Learned estimates of DFT results for possibly hypothetical materials:

[ML-r²SCAN] Cu3Ni3Se8 (R-3m): formation enthalpy = -0.27 eV per atom
[ML-r²SCAN] La8RuGe2 (C2/m): electrical resistivity at 300 K = 237 micro-ohm cm
[ML-r²SCAN+rVV10 with HSE06 band edges] tetragonal PrSF(001)/cubic Cs2SnCl6(111) interface (remark: 4f levels left out): hole barrier from the film into the substrate = 1.58 eV
[ML-DD-RSH-CAM with spin-orbit coupling] K2V3O8 (P-1): estimated VBM–CBM gap = 4.40 eV